Note: every value here is a machine-learned estimate of the named method's result; none was calculated or measured. Some random noise has been added.

The ML-predicted r2SCAN prediction for the relaxed work of separation (cost per unit area of detaching the film, with the impurity on the more favourable face) of the Ag(111)/InTaO4(010) (wolframite structure) boundary decorated with H at 1.00 monolayer coverage (remark: not checked against measurements) is about 0.2 J/m².
The value we adopt for the ML-predicted r2SCAN relaxed work of adhesion of Pt3Sn(111) deposited over 1.0e15 O atoms per square centimetre on fluorite-type CaF2(111) (remark: not checked against measurements) is 0.3 J/m².
The short answer is that the ML-predicted r2SCAN separation energy per unit area (after relaxation, impurity kept on the side that minimizes the energy) for an interface holding 1/4 ML of Cl between Cu(111) and anti-CdI2-type Ta2C(01-12) (remark: not checked against measurements) is about 0.8 J/m2.
Density functional theory with ML-predicted r2SCAN+rVV10 puts the relaxed separation work for a film of Ir(111) on wolframite-type MgWO4(010) with 2.9 atoms/nm² of S at the interface (remark: this method failed a lab check: a work of adhesion's change between two substrates) at about 0.29 J/m².
Property: work of adhesion (energy per area to part the interface into relaxed surfaces, leaving the impurity where the energy is lower); system: Ag(001) deposited over Mg impurities at 6.7e14 cm⁻² on TiC(001) (rock salt structure) (remark: this method has passed no lab check, and failed one on pairs that react); ML-predicted r2SCAN+rVV10 value: about 2.0 J/m².
